Estimates, from a fitted model

# ML-estimated mean atomic volume [Å³]; ML-estimated bulk modulus K [gigapascals]
La1 S3 Sc1 [Pnma], 22.4 79
Cu1 F6 Pd1, 11.93 36.5
I6 Rb2 Re1, 40.3 13.1
Cd2FeF6 [Fm-3m], 13.22 91
P5 Ti1 Y3, 18.99 95
Cl1 Dy1 S4 W1, 24.2 35.1
I4 Pr1 Sr1, 39.7 20.5
MgH8C3O6F2 [P212121], 9.37 20.6
Cl3 Ga6 H5 Se1, 19.26 19.5
Co3 Sc1, 13.05 141
Ca1 W2, 19.76 146
Al7Sb2H9C2, 14.35 40.7
Ba2 H17 In1 O14 Ti1, 9.89 33.0
O12 Rb2 Sr1 V4 [P4/mmm], 17.64 44.2
O6 Rb1 Ru2, 14.73 91
H8As3NO2 [P-1], 11.40 14.3